Surrogate-model predictions

crystal; theory; remark; work of separation [J/m²]
tantalum(110) in contact with zircon-structured hafnium silicate (100); estimated r²SCAN+rVV10; this method failed a lab check: a work of adhesion's change between two substrates; 1.61